Machine-learning estimates for materials that may not exist

Crystal & Symmetry & Method & Formation energy [eV atom⁻¹] \\
\hline
Ni-Pd compound Ni$_{2}$Pd$_{3}$ & I4/mmm & ML-r2SCAN & 0.01 \\
Sc$_{10}$Si$_{3}$B$_{17}$ & Cmcm & ML-r2SCAN & -0.84 \\
yttrium titanium tungsten nitride Y$_{14}$Ti$_{8}$W$_{8}$N$_{31}$ & P1 & ML-r2SCAN & -1.54 \\
La8Ga3Te4S & R-3m & ML-r2SCAN+rVV10 & -1.45 \\
As7I3 & P-3 & ML-r2SCAN+rVV10 & -0.06 \\
ordered Zr$_{0.125}$Ti$_{0.875}$O$_{2}$ & P1 & ML-r2SCAN & -3.35 \\
Cu$_{7}$Ga$_{8}$SnSe$_{12}$S$_{8}$ & P3m1 & ML-HSE06+D3 & -0.54 \\
B$_{2}$MoO$_{6}$ & C2 & ML-r2SCAN & -2.29 \\
LiBC4N4 & Fd-3m & ML-r2SCAN & -0.03 \\
hafnium niobium nitride Hf$_{5}$NbN$_{4}$ & C2/m & ML-r2SCAN & -1.47 \\
Mo-Mn-Zn compound Mo$_{4}$Mn$_{5}$Zn & P4/mmm & ML-r2SCAN & 0.08 \\
gallium bismuth rhodium oxide GaBi$_{2}$RhO$_{6}$ & C2/m & ML-r2SCAN & -1.32 \\
Sr-Co-Sn-Pt compound Sr$_{10}$CoSn$_{10}$Pt$_{3}$ & Pm & ML-r2SCAN & -0.73 \\
TiFe2Pt10 & I4/mcm & ML-r2SCAN & -0.45 \\
ordered Rb$_{0.25}$Na$_{0.25}$Li$_{0.5}$InCl$_{4}$ & P4$_{3}$ & ML-r2SCAN+rVV10 & -1.68 \\
Ca$_{3}$La$_{14}$P$_{6}$Rh$_{18}$ & Pm & ML-r2SCAN & -1.01 \\